Estimated by a model fitted to DFT

ML-HSE06 gives a Ga_O-Sc_Ce pair in ceria (CeO2) (space group Fm-3m) a binding energy (positive if they attract) (Fermi level at mid-gap) of 1.82 eV.
ML-HSE06 gives a F_O-Sn_Hf pair in ferroelectric orthorhombic HfO2 a binding energy (positive if they attract) (Fermi level at mid-gap) of 0.13 eV.
ML-predicted r2SCAN gives Nb_i migration in 4H-SiC (space group P63mc) (net charge 0) a migration barrier of 2.3 eV.
surrogate HSE06 gives a Mn_Zr-Si_Zr pair in ordered Hf0.5Zr0.5O2 (space group Pc) (ordered alloy) a binding energy (positive if they attract) (Mn_Zr(+1) + Si_Zr(+1) → Mn_Zr–Si_Zr(+2)) of 0.37 eV.
ML-predicted HSE06 gives a Vac_Si-F_i pair in low quartz (SiO2) a binding energy (positive if they attract) (Fermi level at mid-gap) of 1.7 eV.
ML-HSE06 predicts that a Lu_Al-Nb_Al pair in wurtzite AlN (space group P63mc) has a binding energy (positive if they attract) (Lu_Al(0) + Nb_Al(-2) → Lu_Al–Nb_Al(-2)) of 0.61 eV.
ML-estimated HSE06 predicts that Ti on In's site next to W on Zn's site in InGaZnO4 (space group P2/m) (an ordered alloy) has a binding energy (positive if they attract) (Ti_In(+1) + W_Zn(+2) → Ti_In–W_Zn(+3)) of -0.46 eV.
ML-estimated HSE06 gives Au on C's site next to a vacancy of C in C (space group Fd-3m) a binding energy (positive if they attract) (between neutral defects) of 7.98 eV.
surrogate r2SCAN gives Ru migration by the interstitial mechanism in Al2O3 (space group R-3c) (corundum, charge 0) a migration barrier of 2.14 eV.
surrogate HSE06 predicts that a N_O-Te_O pair in HfSiO4 (space group I41/amd) has a binding energy (positive if they attract) (N_O(+1) + Te_O(+2) → N_O–Te_O(+3)) of 2.17 eV.
ML-estimated HSE06 predicts that C on Ga's site next to Y on Ga's site in wurtzite GaN (space group P63mc) (remark: shallow levels aren't counted) has a transition level above valence band (+1/0) of 3.04 eV.
ML-estimated HSE06 gives a Ta_Sr-Vac_Ti pair in tetragonal SrTiO3 (remark: shallow levels aren't counted) a transition level below conduction band (-1/-2) of 0.33 eV.
surrogate HSE06 predicts that a Be_Al-N_As pair in zincblende AlAs has a binding energy (positive if they attract) (Fermi level at mid-gap) of 0.05 eV.
ML-estimated HSE06 gives an interstitial H atom neighboring an interstitial vanadium atom in zincblende InP a binding energy (positive if they attract) (H_i(+1) + vanadium_i(0) + e⁻ → H_i–vanadium_i(0)) of 1.19 eV.
ML-HSE06 gives a Ga_Cu-Ga_O pair in Cu2O (space group Pn-3m) (remark: shallow levels aren't counted) a transition level above valence band (+1/0) of 1.28 eV.
ML-HSE06 predicts that Sc on Si's site next to Te on Si's site in diamond cubic Si (space group Fd-3m) (remark: shallow levels aren't counted) has a transition level above valence band (+1/0) of 1.06 eV.
ML-estimated HSE06 gives a Cd_B-K_i pair in c-BN a binding energy (positive if they attract) (Fermi level at mid-gap) of 1.11 eV.
ML-HSE06 gives a P_Mg-Vac_Mg pair in rocksalt MgO a binding energy (positive if they attract) (P_Mg(-1) + v_Mg(-2) → P_Mg–v_Mg(-3)) of -0.09 eV.
surrogate r2SCAN gives Vac_As-mediated Cl_As diffusion in zincblende GaAs (space group F-43m) (singly positive) a migration barrier of 2.57 eV.
surrogate HSE06 gives Ti on In's site next to interstitial Cu in CuAu-I ordered InGaAs2 (space group P-4m2) (an ordered alloy) a binding energy (positive if they attract) (between neutral defects) of -0.25 eV.
surrogate HSE06 predicts that a N_O-Cl_i pair in hexagonal La2O3 has a binding energy (positive if they attract) (N_O(0) + Cl_i(+1) → N_O–Cl_i(+1)) of 0.81 eV.
surrogate HSE06 predicts that Ti on Ga's site next to interstitial H in beta-Ga2O3 (space group C2/m) has a binding energy (positive if they attract) (Fermi level at the conduction band's bottom) of 0.02 eV.
surrogate HSE06 predicts that a Sn_Ge-Cr_i pair in diamond-cubic Ge has a binding energy (positive if they attract) (Sn_Ge(0) + Cr_i(+1) → Sn_Ge–Cr_i(+1)) of 0.08 eV.
surrogate HSE06 gives a Lu_Zr-Ni_i pair in m-ZrO2 a binding energy (positive if they attract) (Lu_Zr(-1) + Ni_i(+2) → Lu_Zr–Ni_i(+1)) of 0.6 eV.